Machine-learning estimates, not calculations

4H-SiC (P63mc), C replacing a Si atom paired with an extra, interstitial Fe atom; ML-HSE06 (remark: shallow levels aren't counted); position of the +2/+1 level above the VBM: 0.94 eV